Properties predicted by machine learning for possibly hypothetical materials (not simulated directly):

A dilute Ti solute in Cr (space group Im-3m) was studied in ML-r2SCAN meta-GGA, where its enthalpy of solution from the pure element equals 0.39 eV.
Yb and Zr on each other's sites in Yb5Zr3Se6S6 (space group Ibam) (charge: 0) was studied in ML-r2SCAN meta-GGA, where its energy cost of swapping two nearby atoms equals 0.40 eV.
InSe monolayer supported on PtTe was studied in ML-r2SCAN+rVV10, where its unrelaxed work of separation W_sep equals 0.31 J/m2.
AgSb5Te7S (space group #82) was studied in ML-r2SCAN meta-GGA (remark: without LO-TO splitting), where its highest Γ-point phonon frequency equals 231 cm-1.
Within ML-r2SCAN meta-GGA, Nb6GaSn (space group #200) is found to have a ħω_p of 3.82 eV.
A neutral Ru vacancy in MoRuZn (space group I4mm) (Ru-rich) was studied in ML-r2SCAN meta-GGA, where its formation energy equals 1.75 eV.
Within ML-r2SCAN meta-GGA, Tb2Cu2Sn (space group #64) (remark: 4f levels left out) is found to have a predicted Eg of 0.00 eV.
a Ca(111)/TaSi2(10−11) (C40 type) stack was studied in ML-r2SCAN+rVV10 (remark: this method failed a lab check), where its work of separation W_sep equals 2.24 J/m2.
Within ML-r2SCAN with hybrid band edges, the 4H-SiC–amorphous Hf0.8Tb0.2O1.9 interface (remark: a learned potential made the glass; this method failed a lab check; 4f levels left out) is found to have a conduction band discontinuity (insulator minus the semiconductor) of 0.73 eV.
Within ML-r2SCAN meta-GGA, non-crystalline Ga0.82Zn0.18O1.41 (remark: a learned potential made the glass) is found to have a dielectric constant κ (static) of 11.4.
Nd2MgIr2 (space group #127) was studied in ML-DFT (PBEsol) (remark: 4f levels left out), where its predicted Eg equals 0.00 eV.
Within ML-r2SCAN+rVV10, non-crystalline Ta0.8Hf0.11Zr0.09O2.4 (remark: a learned potential made the glass) is found to have a ρ of 7.59 g cm⁻³.
Sr12Nb2Sn2O21 (space group C2/c) was studied in an ML model of an optimally tuned hybrid with spin-orbit coupling, where its predicted Eg equals 5.65 eV.
Within ML-r2SCAN+rVV10 with HSE06 band edges, BeTe(110) with a Ta3B2(100) overlayer (remark: this method failed a lab check) is found to have an n-type SBH of 1.27 eV.
non-crystalline Si0.73Mg0.27OxNy (N/(N+O) = 0.68) was studied in ML-r2SCAN+rVV10 (remark: a learned potential made the glass), where its ρ equals 2.91 g cm⁻³.
Within ML-r2SCAN, quasi-harmonic to first order, Ge4SbSe5 (space group #71) is found to have an average linear CTE at room temperature (r2SCAN) of 20.9 10⁻⁶/K.
The (010) surface of ScSnAu2 (space group Cmcm) was studied in ML-r2SCAN meta-GGA, where its E_surf equals 0.78 J/m2.
Within ML-r2SCAN meta-GGA, Mn4Si2Ag5Pd5 (space group #55) is found to have a formation enthalpy of -0.29 eV atom⁻¹.
AlGaAs (Al fraction 0.4375)/GaP, strained to Al0.8125Ga0.1875P (001) was studied in ML-HSE06 with spin–orbit coupling (remark: this method failed a lab check), where its valence band discontinuity ΔEv (positive if higher in the first layer) equals 0.43 eV.
Within ML-r2SCAN+rVV10, non-crystalline Si0.38Al0.37Zr0.14B0.11OxNy (N/(N+O) = 0.33) (remark: a learned potential made the glass) is found to have a ρ of 3.23 g cm⁻³.
KLi2Zr3N3O3 (space group #160) was studied in ML-HSE06 hybrid DFT, where its predicted Eg equals 3.29 eV.
LaY2Al10Ga5Pb3 (space group #65) was studied in ML-r2SCAN meta-GGA, where its ρ(300 K) equals 26.4 micro-ohm cm.
A vacant P site (Va_P) in boron subphosphide (B6P) (space group #166) was studied in ML-r2SCAN with HSE06 band edges (remark: further charges may be stable), where its transition level ε(0/-1) measured from the VBM equals 2.59 eV.
The (110) face of Co(dca)2 (CoC4N6) (space group #58) (from the bulk band edges) was studied in ML-HSE06 hybrid DFT, where its ionization potential equals 7.69 eV.
Within ML-HSE06 on a learned potential's paths, Cu migration by the vacancy mechanism in K3Rb3Cu6As4 (space group Imm2) (charge: 3, path: the easiest) is found to have a barrier height for migration of 0.89 eV.
Within ML-r2SCAN+rVV10, a stack of two MnI2 monolayers (remark: this method failed a lab check) is found to have an ideal work of separation of 0.198 J/m2.
Cu3Pt on amorphous HfO2 was studied in ML-r2SCAN meta-GGA (remark: a learned potential made the glass), where its unrelaxed work of separation equals 1.49 J/m2.
RbAlF4(100) on Cu2CdGeS4(110) was studied in ML-r2SCAN+rVV10 with HSE06 band edges, where its valence band discontinuity ΔEv (positive if higher in the film) equals -4.80 eV.
Within ML-r2SCAN meta-GGA, PtNb3Mn4 (space group #123) is found to have a ħω_p of 3.67 eV.
Within ML-HSE06 hybrid DFT, the KZnP(10-10) surface (space group #194) (from the bulk band edges) is found to have an ionization potential of 3.06 eV.
Rb3Ca2Br4Cl3 (space group #71) was studied in ML-r2SCAN+rVV10, where its effective mass of a hole (m*h) equals 4.2 m0.
Within ML-HSE06 with spin–orbit coupling, In0.4375Al0.5625As/Si0.40625Ge0.59375 on InP(001) (remark: this method failed a lab check) is found to have a valence band discontinuity ΔEv (positive if higher in the first layer) of -0.70 eV.